compound; space group; system; functional; surface energy γ [J m-2]
triclinic MgScCu6; P1; (101) facet; ML-r²SCAN; 1.5
orthorhombic ordered BeTe0.25S0.75; P212121; (101) facet; ML-r²SCAN+rVV10; 0.7